To the reader: each result here is what a machine-learned model estimates the named functional would give, not a calculation or measurement. Some random noise has been added.

The interfacial work of separation for the interface between Sb(0001) and TaN-terminated TaN(11-21) (ε-TaN type) containing Cl at 12.9 atoms per nm² (remark: this method has passed no lab check, and failed one on pairs that react), according to surrogate r2SCAN+rVV10, is 0.9 J/m^2.
The entry for the Au(111)/Re-terminated rhenium diboride-type ReB2(0001) interface with 1.2e15 N atoms per square centimetre (remark: this method has passed no lab check, and failed one on pairs that react) records the surrogate r2SCAN+rVV10 relaxed work of adhesion as about 1.6 J/m^2.
The surrogate DFT-r2SCAN relaxed work of adhesion for CuZn(110)/rock salt-type ZrN(001) with 3.2 Cl atoms per square nanometre between film and substrate (remark: not checked against measurements) is 0.33 J/m^2.
For HfO2(111) (baddeleyite type) coated with Pd(001), with S at 12.3 atoms per nm² at the boundary (remark: not checked against measurements), the interfacial work of separation expected from surrogate DFT-r2SCAN is 0.06 J/m^2.
The surrogate r2SCAN+rVV10 result for the relaxed separation energy per unit area of the Ni(111)/bixbyite-type Y2O3(110) interface with 0.23 ML of H (remark: this method failed a lab check: a work of adhesion's change between two substrates) is about 1.3 J/m^2.
In the surrogate r2SCAN+rVV10 description of a layer of TiN(001) on a substrate of C-terminated ζ-Fe2N-type W2C(110) with 8.8 atoms of N per square nanometre sandwiched between them (remark: this method has passed no lab check, and failed one on pairs that react), the work of separation is about 1.99 J/m^2.
